Machine-learning estimates, not calculations

With ML-estimated HSE06, we obtain for the Cd_Zn-F_i complex in zinc-blende ZnS (remark: shallow levels aren't counted) a transition level above valence band (0/-1) of 0.62 eV.
With ML-predicted HSE06, we obtain for an extra Ni atom between lattice sites with one F atom in place of a host O atom as its nearest neighbour in tetragonal GeO2 (remark: shallow levels aren't counted) a transition level above valence band (+3/+2) of 1.41 eV.